Machine-learning estimates, not calculations

{"formula": "R-3m Bi(0001) on P63/m Si3N4(10-10)", "xc": "ML-r²SCAN+rVV10", "remark": "this method failed a lab check: work of separation", "work of separation [J m⁻²]": 0.9}
{"formula": "Ti3B4(001) [Immm]/Pd3Sn(110) [Pm-3m]", "xc": "ML-r²SCAN+rVV10", "work of separation [J m⁻²]": 3.8}
{"formula": "Ba2Nb5O9(001) [P4/mmm]/Ti2C(110) [Fd-3m]", "xc": "ML-r²SCAN+rVV10", "work of separation [J m⁻²]": 2.4}
{"formula": "Fm-3m Fe3Al(100) on Pm-3m RuAl(110)", "xc": "ML-r²SCAN+rVV10", "work of separation [J m⁻²]": 3.9}